Surrogate-model predictions

Within surrogate r2SCAN+rVV10, a hexagonal GaN(11-20)/Fe$_2$O$_3$(01-12) stack is found to have a work of separation of 2.84 J/m².
a hexagonal Co(0001)/Ti$_3$Al(10-10) stack was studied in surrogate r2SCAN+rVV10, where its work of separation equals 4.53 J/m².
a HfH$_2$(101)/Bi$_2$MoO$_6$(110) stack was studied in surrogate r2SCAN+rVV10 (remark: this method failed a lab check: work of separation), where its work of separation equals 1.59 J/m².
Within surrogate r2SCAN+rVV10, a SiTe$_2$(0001)/Mg(10-10) stack is found to have a work of separation of 1.16 J/m².
an As(0001)/Ca$_3$AsN(100) stack was studied in surrogate r2SCAN+rVV10 (remark: this method failed a lab check: work of separation), where its work of separation equals 0.68 J/m².
a FeSi(110)/MnO$_2$(110) stack was studied in surrogate r2SCAN+rVV10, where its work of separation equals 2.21 J/m².
Ba(110)/monazite-structured LaPO$_4$(010) was studied in surrogate r2SCAN+rVV10 (remark: this method failed a lab check: a work of adhesion's change between two substrates), where its work of separation equals 0.65 J/m².
Fdd2 Y3Ge5(001) on Fm-3m ScSb(100) was studied in surrogate r2SCAN+rVV10, where its work of separation equals 1.22 J/m².
a Hf$_3$Te$_2$(001)/Nb$_2$AlC(0001) stack was studied in surrogate r2SCAN+rVV10, where its work of separation equals 2.11 J/m².
Within surrogate r2SCAN+rVV10, Cu(111) on VSi2(0001) (C40 structure) (remark: this method has passed no lab check, and failed one on pairs that react) is found to have a work of separation of 3.22 J/m².
P6/mmm SrPd5(10-10) on R-3m PtCoO2(01-12) was studied in surrogate r2SCAN+rVV10, where its work of separation equals 1.95 J/m².
a WN(10-12)/Ta$_2$AlC(0001) stack was studied in surrogate r2SCAN+rVV10, where its work of separation equals 6.03 J/m².
a MoSi$_2$(001)/AgInO$_2$(01-12) stack was studied in surrogate r2SCAN+rVV10 (remark: this method failed a lab check: work of separation), where its work of separation equals 2.17 J/m².
Within surrogate r2SCAN+rVV10, I4/mcm Ta2Si(101) on I4/mcm CoSn2(101) is found to have a work of separation of 3.2 J/m².
Within surrogate r2SCAN+rVV10, P63mc MoN(10-10) on R-3m LiPb(10-11) is found to have a work of separation of 1.73 J/m².
R-3m RbNdO2(0001) on R-3m LaCuO2(11-20) was studied in surrogate r2SCAN+rVV10, where its work of separation equals 0.41 J/m².
Within surrogate r2SCAN+rVV10, a DyH$_2$(111)/Ta$_3$B$_2$(100) stack is found to have a work of separation of 2.73 J/m².
Within surrogate r2SCAN+rVV10, Fm-3m ScS(100) on P-3m1 Sc2C(01-11) is found to have a work of separation of 1.11 J/m².
Within surrogate r2SCAN+rVV10, a Ta2Se(001) [P4/nmm]/BaSnF6(10-10) [R-3] stack (remark: this method failed a lab check: work of separation) is found to have a work of separation of 0.34 J/m².
a SrHBr(001)/KNbO$_3$(010) stack was studied in surrogate r2SCAN+rVV10, where its work of separation equals 0.55 J/m².
Within surrogate r2SCAN+rVV10, a TbPO$_4$(100)/hexagonal MoTe$_2$(0001) stack is found to have a work of separation of 0.35 J/m².
Within surrogate r2SCAN+rVV10, a Cr$_3$C(011)/BaBr$_2$(001) stack (remark: this method failed a lab check: work of separation) is found to have a work of separation of 1.36 J/m².
Within surrogate r2SCAN+rVV10, a Ni$_3$B(010)/BaAgP(0001) stack (remark: this method failed a lab check: work of separation) is found to have a work of separation of 2.12 J/m².
Within surrogate r2SCAN+rVV10, a TiAl$_3$(101)/InAs(110) stack (remark: this method failed a lab check: work of separation) is found to have a work of separation of 1.97 J/m².